Estimates for ideal, clean interfaces

C2/m Ni3Sn4(20-1) on Fm-3m Co2FeAl(111) / estimated r²SCAN+rVV10 / work per unit area to separate the interface into two free surfaces: 3.47 J/m2